Estimates, from a fitted model

For each compound: ML-estimated thermal conductivity [W/(m K)]; ML-estimated volume per atom [Å³]; ML-estimated energy of formation [eV per atom]; ML-estimated Debye temperature Θ_D [kelvins]; ML-estimated temperature of fusion [K]
SrH4WO6, 1.34, 11.18, -1.86, 300, 833
Mg2ZnP2, 3.44, 18.97, -0.69, 430, 1564
Ce0.9La0.1B6, 42.4, 10.21, -0.56, 680, 2877
LiNaSi2O5, 2.61, 11.92, -2.91, 580, 1239
CuCo0.83Sn1.17O4, 4.84, 11.21, -1.48, 440, 1517
Ba0.39Sr0.61F2 (Fm-3m), 3.56, 17.74, -4.20, 330, 1581
GaSiTe3, 1.06, 29.6, -0.30, 180, 886
La3Sc5O12, 4.34, 13.15, -3.91, 550, 2515
HfBi, 9.5, 24.6, -0.44, 200, 1672
Ba11Sr6Si2As6P8, 0.78, 31.5, -1.20, 220, 1551
HfP3 (Im-3), 9.4, 16.80, -0.76, 400, 1604
Y0.9Eu0.1NbO4, 3.03, 12.35, -3.44, 460, 2044
Ba3La3Ag3B2S12, 0.74, 23.3, -1.63, 250, 1446
SrLa1.84Sc0.16Se4, 1.08, 26.8, -2.26, 230, 1806
Be2TlBiS4, 0.99, 20.8, -0.73, 230, 1139
ZrGaIr (F-43m), 8.5, 17.07, -0.86, 270, 1927